Output of a DFT surrogate for real and hypothetical materials (not calculations):

## YAl7Pt3Au6 (P-6m2)
ML-DFT (r2SCAN) results
ħω_p: 4.80 eV

## Ta3Sn on diamond(111)
ML-DFT (r2SCAN) results
interfacial energy γ: 3.11 J m-2

## Sr3SbN (P63/mmc)
ML-r2SCAN and r2SCAN+rVV10 results
ε_s: 23.8

## K3Sb4OBr2Cl4F7 (P1)
ML-hybrid DFT (HSE06) results
remark: without LO-TO splitting
highest Γ-point phonon frequency: 686 1/cm

## Ta5Sn3Nb (P-42m), (001)-oriented surface
ML-DFT (r2SCAN) results
work function φ: 3.99 eV

## NdMnSbO (P4/nmm)
ML-r2SCAN+U and PBEsol+U results
clamped-ion dielectric permittivity ε(∞): 10.9

## Al(001) on NaTaO3(001) (orthorhombic perovskite structure)
ML-r2SCAN+rVV10 with HSE06 band edges results
electron Schottky barrier: -0.08 eV

## RbGa2ICl2 (P21/m)
ML-r2SCAN and r2SCAN+rVV10 results
ε_s: 16.2

## NbVO5 (Pnma)
ML-r2SCAN+U results
remark: without LO-TO splitting
highest Γ-point phonon frequency: 1058 1/cm

## β-Al0.75In0.5Ga0.75O3/β-(Al0.125Ga0.875)2O3 interface, coherently strained to (010)-oriented β-In0.5Ga1.5O3
an ML model of a dielectric-dependent hybrid + spin-orbit coupling results
remark: this method failed a lab check
valence band offset E_v(β-Al0.75In0.5Ga0.75O3) − E_v(β-Al0.25Ga1.75O3): -0.07 eV

## Te5Ir2O12 (C2/m), neutral V_{O} center, in the oxygen-rich limit
ML-DFT (r2SCAN) results
defect formation energy: 2.14 eV

## ordered In0.375Ga0.625 (P4/mmm)
ML-DFT (r2SCAN) results
ħω_p: 9.58 eV

## amorphous SiO2/HfO2 with a mixed-oxide dipole layer (75% Tl, 25% Nb)
ML-DFT (r2SCAN) results
remark: a learned potential made the glass; this method failed a lab check; the HfO2 is largely crystalline
V_th shift: -0.978 V

## amorphous Mo60Mg26B14 oxide
ML-r2SCAN+rVV10 results
remark: a learned potential made the glass
E-modulus: 51.8 GPa

## MgPtO3 (P21/c), S_{O} center
ML-r2SCAN with HSE06 band edges results
remark: further charges may be stable
E(+/0) - E_VBM: 0.66 eV

## amorphous Ge40S37Te23
ML-r2SCAN+rVV10 results
remark: a learned potential made the glass
formation energy E_f: -0.12 eV atom⁻¹

## Mo(111) contact to single-layer GaS
ML-r2SCAN+rVV10 results
rigid work of separation: 2.59 J m-2

## Cr(110) on Sb2O3(100) (valentinite structure)
ML-r2SCAN+rVV10 with HSE06 band edges results
electron Schottky barrier: 1.03 eV

## NiAs2 deposited on GaN(0001)
ML-r2SCAN with HSE06 band edges results
remark: this method failed a lab check
electron Schottky barrier: 0.84 eV

## PtGa (P4/mmm), (001)-oriented surface
ML-RPBE results
ΔE_ads(OH) at the RPBE level: -0.15 eV

## PbBi2O4 (Ima2)
ML-r2SCANh results
remark: without LO-TO splitting
highest Γ-point phonon frequency: 595 1/cm

## CeSr2F8 (I-42m)
ML-DFT (r2SCAN) results
valence-band hole effective mass: 8.5 m0

## Ra2LiAgI2Cl2F4 (Cc)
ML-r2SCAN+rVV10 results
valence-band hole effective mass: 1.82 m0

## CuAu(101) bonded to MoB2(10−14)
ML-r2SCAN+rVV10 results
remark: this method failed a lab check
reversible work per unit area to separate the interface into two free surfaces: 2.79 J m-2